| formula | space group | theory | result |
|---|---|---|---|
| F8FeTl2U | Cm, No. 8 | ML-r2SCAN+U and HSE06 | electronic permittivity 2.80 |
| Mg4ZrTi5O16 | P1 | ML-HSE06 | electronic permittivity 4.26 |
| CaGe2O5 | C2/c, No. 15 | ML-r2SCAN | electronic permittivity 3.55 |
| Li4MnO6Pt | C2, No. 5 | ML-r2SCAN+U and HSE06 | electronic permittivity 4.89 |
| CsGd2LiO4 | Cmcm, No. 63 | ML-r2SCAN | electronic permittivity 3.78 |
| La2O4Zn | P42/ncm, No. 138 | ML-HSE06 | electronic permittivity 4.18 |
| As3MnNaS6 | P31c, No. 159 | ML-r2SCAN and PBEsol+U | electronic permittivity 6.59 |
| ZnHgTeSe | Ibam | ML-r2SCAN | electronic permittivity by r2SCAN 9.4 |
| In2Mg2O5 | Ima2, No. 46 | ML-HSE06 | electronic permittivity 3.55 |
| CaHfO8V2 | I-4m2, No. 119 | ML-r2SCAN | electronic permittivity by r2SCAN 4.38 |
| Ba2Br7Y | P21/c, No. 14 | ML-r2SCAN+rVV10 and HSE06 | electronic permittivity 3.53 |
| MoNb14O40Si | C2/m, No. 12 | ML-r2SCAN | electronic permittivity by r2SCAN 4.98 |
| Br2CsRe3Se4 | P21/c, No. 14 | ML-HSE06 | electronic permittivity 6.22 |
| Cs3F6In | P321, No. 150 | ML-HSE06 | electronic permittivity 2.12 |
| SbFeO4 | P21 | ML-HSE06, on the structure from r2SCAN | electronic permittivity in HSE06 4.74 |
| Ca2I6Mg | P-3m1, No. 164 | ML-HSE06 | electronic permittivity 3.68 |